Estimated by a model fitted to DFT

formula; method; remark; work of separation [J/m²]
hexagonal LaZn₅(0001)/hexagonal Ti₂AlN(0001) junction; surrogate r2SCAN+rVV10; -; 3.9
Pmmn RuB2(100) on R-3c AlF3(0001); surrogate r2SCAN+rVV10; this method failed a lab check: work of separation; 0.97
rhombohedral RbLaS₂(101̄4)/cubic Mg₂Si(110) junction; surrogate r2SCAN+rVV10; -; 0.83
cubic TiTc(111)/rhombohedral InF₃(011̄2) junction; surrogate r2SCAN+rVV10; this method failed a lab check: work of separation; 2.34
hexagonal Zr₂InN(0001)/tetragonal V₃B₂(201) junction; surrogate r2SCAN+rVV10; -; 4.4
orthorhombic Sr₃P₄(100)/cubic GeTe(110) junction; surrogate r2SCAN+rVV10; -; 0.82
orthorhombic TiGe₂(010)/monoclinic TiS₃(001) junction; surrogate r2SCAN+rVV10; this method failed a lab check: work of separation; 0.73
cubic Au(110)/tetragonal KInTe₂(100) junction; surrogate r2SCAN+rVV10; this method failed a lab check: work of separation; 0.8
tetragonal TaO₂(100)/rhombohedral CaSnO₃(0001) junction; surrogate r2SCAN+rVV10; this method failed a lab check: work of separation; 0.8
orthorhombic PtSi(100)/cubic SrMg(110) junction; surrogate r2SCAN+rVV10; -; 2.59
trigonal SiTe₂(0001)/tetragonal TiAl₃(101) junction; surrogate r2SCAN+rVV10; -; 1.95
cubic LaSn₃(100)/tetragonal AgInTe₂(001) junction; surrogate r2SCAN+rVV10; this method failed a lab check: work of separation; 1.21
Pm-3m Ni3Si(110) on R-3c IrF3(10-14); surrogate r2SCAN+rVV10; this method failed a lab check: work of separation; 3.12
tetragonal Cu₂ZnGeTe₄(001)/cubic ZnRh₂O₄(100) junction; surrogate r2SCAN+rVV10; -; 1.85
cubic Fe(110)/cubic Ag(111) junction; surrogate r2SCAN+rVV10; -; 2.77
cubic Mo₃Si(100)/hexagonal Ta₂AlC(0001) junction; surrogate r2SCAN+rVV10; -; 4.96